Machine-learning estimates for materials that may not exist

compound  functional  remark  separation work [J m⁻²]
hexagonal CdSe(11-20)/trigonal Ge₂Sb₂Te₅(0001) interface  ML-r²SCAN+rVV10  this method failed a lab check  0.3
cubic TaC(100)/trirutile ZnSb₂O₆(100) interface  ML-r²SCAN+rVV10  this method failed a lab check  2.3
orthorhombic Pt₃Ge₂(001)/hexagonal MoS₂(0001) interface  ML-r²SCAN+rVV10  this method failed a lab check  0.5
tetragonal TaTe₄(110)/tetragonal TiAlN₂(001) [rock salt (100)] interface  ML-r²SCAN+rVV10  this method failed a lab check  1.2
monoclinic ScTaO₄(010)/cubic NaBr(100) interface  ML-r²SCAN+rVV10  this method failed a lab check  0.5
Fd-3m LaRu2(111) on P-6m2 LiPd(10-10)  ML-r²SCAN+rVV10  this method failed a lab check  2.9
orthorhombic CuSe₂(101)/rhombohedral PdCoO₂(01-12) interface  ML-r²SCAN+rVV10  this method failed a lab check  1.0
cubic MgSe₂(100)/orthorhombic Si₂CN₄(100) interface  ML-r²SCAN+rVV10  this method failed a lab check  0.8
double perovskite Ca₃WO₆(010)/orthorhombic La₄O₄Se₃(100) interface  ML-r²SCAN+rVV10  this method failed a lab check  1.1
palmierite-type Ba₃P₂O₈(0001)/cubic ZnS(110) interface  ML-r²SCAN+rVV10  this method failed a lab check  0.2
cubic Cu₃NbSe₄(110)/cubic CeO₂(110) interface  ML-r²SCAN+rVV10  this method failed a lab check  0.9
B1 NdS(100)/B1 MgO(100) interface  ML-r²SCAN+rVV10  this method failed a lab check  0.5